Estimated by a model fitted to DFT

Crystal & Theory & Remark & Result \\
\hline
YSi₂(112̄0) (P6/mmm)/Pt(100) (Fm3̄m) interface & ML-estimated r²SCAN+rVV10 & - & work per unit area to separate the interface into two free surfaces 4.33 J m⁻² \\
Fm-3m Ir(110) on P4/mmm PdHg(110) & ML-estimated r²SCAN+rVV10 & - & work per unit area to separate the interface into two free surfaces 3.27 J m⁻² \\
Ni₃Se₂(101̄1) (R32)/RuSb₂(101) (Pnnm) interface & ML-estimated r²SCAN+rVV10 & this method failed a lab check: work of separation & work per unit area to separate the interface into two free surfaces 1.23 J m⁻² \\
CoSi₂(110) (Fm3̄m)/Mo(100) (Im3̄m) interface & ML-estimated r²SCAN+rVV10 & - & work per unit area to separate the interface into two free surfaces 4.57 J m⁻² \\
ZnGa₂O₄(110) (Fd3̄m)/ZnSe(110) (F4̄3m) interface & ML-estimated r²SCAN+rVV10 & - & work per unit area to separate the interface into two free surfaces 1.01 J m⁻² \\
TiGe₂(001) (Fddd)/CeO₂(111) (Fm3̄m) interface & ML-estimated r²SCAN+rVV10 & this method failed a lab check: work of separation & work per unit area to separate the interface into two free surfaces 1.7 J m⁻² \\
InTaO₄(010) (P2/c)/MgCN₂(011̄2) (R3̄m) interface & ML-estimated r²SCAN+rVV10 & - & work per unit area to separate the interface into two free surfaces 1.17 J m⁻² \\
ZrNi₃(0001) (P6₃/mmc)/Cu₂O(111) (Pn3̄m) interface & ML-estimated r²SCAN+rVV10 & this method failed a lab check: work of separation & work per unit area to separate the interface into two free surfaces 2.67 J m⁻² \\
Ir₂P(110) (Fm3̄m)/TiTc(110) (Pm3̄m) interface & ML-estimated r²SCAN+rVV10 & - & work per unit area to separate the interface into two free surfaces 4.93 J m⁻² \\
PtTe(0001) (R3̄m)/ScB₂(0001) (P6/mmm) interface & ML-estimated r²SCAN+rVV10 & - & work per unit area to separate the interface into two free surfaces 2.19 J m⁻² \\
PdSi(101) (Pnma)/CoGa(110) (Pm3̄m) interface & ML-estimated r²SCAN+rVV10 & - & work per unit area to separate the interface into two free surfaces 2.74 J m⁻² \\
PdGa(100) (P2₁3)/FePd(001) (P4/mmm) interface & ML-estimated r²SCAN+rVV10 & - & work per unit area to separate the interface into two free surfaces 3.39 J m⁻² \\
PrMg(111) (Pm3̄m)/CoSi₂(110) (Fm3̄m) interface & ML-estimated r²SCAN+rVV10 & - & work per unit area to separate the interface into two free surfaces 3.14 J m⁻² \\
P21/c Bi2O3(010) on P42/mnm FeF2(101) & ML-estimated r²SCAN+rVV10 & - & work per unit area to separate the interface into two free surfaces 0.74 J m⁻² \\
Ti(101̄1) (P6₃/mmc)/B₆P(0001) (R3̄m) interface & ML-estimated r²SCAN+rVV10 & this method failed a lab check: work of separation & work per unit area to separate the interface into two free surfaces 5.34 J m⁻² \\
P-3m1 SiTe2(01-11) on Fm-3m Ir(110) & ML-estimated r²SCAN+rVV10 & - & work per unit area to separate the interface into two free surfaces 3.34 J m⁻² \\
interface between Ce(111) and B-ended TiB₂(0001) (aluminium diboride structure) & ML-estimated r²SCAN+rVV10 & this method has passed no lab check, and failed one on pairs that react & reversible work per unit area to separate the interface into two free surfaces 4.98 J m⁻² \\
Ti(101̄0) (P6₃/mmc)/AlNbO₄(201̄) (C2/m) interface & ML-estimated r²SCAN+rVV10 & this method failed a lab check: work of separation & work per unit area to separate the interface into two free surfaces 2.52 J m⁻² \\
Pd(111) (Fm3̄m)/Al(100) (Fm3̄m) interface & ML-estimated r²SCAN+rVV10 & - & work per unit area to separate the interface into two free surfaces 4.72 J m⁻² \\
Pnnm CuSe2(010) on Pnma TiSi(110) & ML-estimated r²SCAN+rVV10 & - & work per unit area to separate the interface into two free surfaces 2.07 J m⁻² \\
interface between La(001) and CaCO₃(101̄4) (calcite structure) & ML-estimated r²SCAN+rVV10 & this method failed a lab check: a work of adhesion's change between two substrates & reversible work per unit area to separate the interface into two free surfaces 0.61 J m⁻² \\
Ni₃P(110) (I4̄)/V₈N(100) (P4₂/mnm) interface & ML-estimated r²SCAN+rVV10 & - & work per unit area to separate the interface into two free surfaces 4.59 J m⁻² \\
WC(101̄1) (P6̄m2)/Ti₂O(101̄0) (P3̄m1) interface & ML-estimated r²SCAN+rVV10 & - & work per unit area to separate the interface into two free surfaces 5.12 J m⁻² \\
YGe(010) (Cmcm)/MgSiAs₂(110) (I4̄2d) interface & ML-estimated r²SCAN+rVV10 & this method failed a lab check: work of separation & work per unit area to separate the interface into two free surfaces 1.53 J m⁻² \\